To the reader: each result here is what a machine-learned model estimates the named functional would give, not a calculation or measurement. Some random noise has been added.

Using ML-HSE06, we find that the defect-pair binding energy (all species neutral, positive for attraction) for the Hf-on-Ge substitution next to Si on the Ge sublattice in quartz-type GeO2 is about 0.87 eV.
For the complex binding energy (sum of the two neutral formation energies minus that of the neutral pair) for an empty O lattice site and one Nb atom in place of a host Ti atom side by side in TiO2 (P42/mnm), the ML-HSE06 value is -0.58 eV.
At the ML-HSE06 level, the defect binding energy (pair and separate parts all uncharged, positive means bound) for the first-neighbour pair formed by substitutional Ni and one H atom in place of a host Si atom in silicon is about 1.9 eV.
Method: ML-r2SCAN+rVV10; property: interfacial work of separation (both surfaces relaxed, impurity retained by the one that binds it more strongly); structure: Ir(111) on SrF2(110) (fluorite structure) with B at a coverage of 1/2 ML where the two meet (remark: this method failed a lab check: a work of adhesion's change between two substrates); value: 1.59 J/m2.
Evaluating the relaxed work of adhesion for Hf(0001) bonded to baddeleyite-type HfO2(111) with an amount of N equivalent to 0.61 ML in between (remark: not checked against measurements) with ML-r2SCAN gives 1.7 J/m2.
Going by ML-HSE06, the binding energy (separated minus paired, all defects neutral) for a defect pair in Ge (Fd-3m) with an extra N atom between lattice sites next to a single Ni atom replacing Ge should be about 1.4 eV.
Using ML-r2SCAN, we find that the segregation energy (energy change on moving the dopant from inside the semiconductor to its most stable interface site) for Bi on a host lattice site where YIn (relaxed from COD 1539397) meets Ge(110) (remark: an idealized interface) is -1.20 eV.
Note that the ML-r2SCAN interface segregation energy for an interstitial B atom at the interface of Si(110) with an overlayer of Yb (remark: an idealized interface) is -3.3 eV.
ML-r2SCAN puts the segregation energy (final minus initial energy as the dopant leaves the semiconductor interior for the best interface site) for Ti2Pd on SiGe(001) with an extra N atom between lattice sites at the interface (remark: an idealized interface) at -2.6 eV.
In ML-HSE06, the neutral binding energy (referenced to the two isolated neutral defects, positive if pairing is favoured) associated with monolayer WSe2 with one Cr atom adsorbed on the sheet sitting right next to an extra Fe atom on the monolayer is about 2.3 eV.
The predicted relaxed work of separation (impurity left on the energetically preferred surface) for a film of Rh(111) on wurtzite-type ZnO(10-10) with C at 5.0 atoms per nm² at the interface (remark: not checked against measurements), using ML-r2SCAN, is 1.38 J/m².
System: one P atom in place of a host Sc atom and one C atom in place of a host O atom in adjacent positions in the Sc2O3 lattice; functional: ML-HSE06; pair binding strength (energy by which the neutral pair lies below its separate neutral constituents): 5.1 eV.
For reference, the ML-r2SCAN dopant segregation energy (best interface site relative to the semiconductor interior, negative if the interface is preferred) for the Sb_Si substitutional defect at the boundary between Si(111) and a film of W5Si3 (remark: an idealized interface) is -0.5 eV.
If ML-HSE06 is used for Fe at an interstitial site directly beside Sc substituting for Si in SiGe (F-43m), the resulting defect binding energy (pair and separate parts all uncharged, positive means bound) is 1.4 eV.
The ML-HSE06 functional places the neutral-pair binding energy for the nearest-neighbour pair of Te at a site normally held by P and a single Be atom replacing In in zinc-blende InP at 1.8 eV.
Using ML-HSE06, we find that the defect binding energy (pair and separate parts all uncharged, positive means bound) for TiO2 (I41/amd) with an interstitial Cl atom sitting right next to Be on the Ti sublattice is about 2.5 eV.
